Learned estimates of DFT results (not first-principles results):

Cs₃Na₂Mg₄Al₃F₂₂ [Cmmm] | ML-r²SCAN | ΔE_f: -3.67 eV per atom
Ca3PdN [Pm-3m] | ML-r²SCAN | ΔE_f: -0.74 eV per atom